Estimates, from a fitted model

Each compound, then its ML-estimated electrical resistivity [μΩ cm]
intermetallic Ru0.8Ir0.2: 9.5
lanthanum manganese germanide LaMnGe3: 116
lanthanum cobalt silicide LaCoSi2 (Cc): 51
Ga0.68PrAl1.32: 78
Sc5SiS5: 60
PrCrAsO: 2311
rhodium lead phosphide RhPbP: 103
europium lanthanum iron arsenide Eu0.83La0.17FeAs2: 592